Estimates for ideal, clean interfaces

When Pm-3m TaIr3(100) on I4/mmm NbGa3(101) is calculated with ML-predicted r2SCAN+rVV10, the work of interfacial separation is 4.43 J m-2.